Neural-network predictions for real and hypothetical materials (not simulated directly).

According to ML-HSE06+SOC, a Ga0.3125Al0.6875Sb/Ga0.125Al0.875Sb heterostructure, (001) orientation, at the in-plane lattice constant of GaSb (remark: this method failed a lab check) has a hole barrier from Al0.6875Ga0.3125Sb into Al0.875Ga0.125Sb of 0.09 eV.

According to ML-r2SCAN+rVV10 with HSE06 band edges, CoSi2(111)/ML SnS (remark: this method failed a lab check) has a Schottky barrier height for electrons of 1.32 eV.